Bi$_{3}$AlBa$_{2}$ (space group Cm) | ML-DFT-r2SCAN | daylight through a 10 nm film 28 %
LaNi2RhGa4 (space group R-3m) | ML-DFT-r2SCAN | least unscreened plasma energy over polarisations 2.6 eV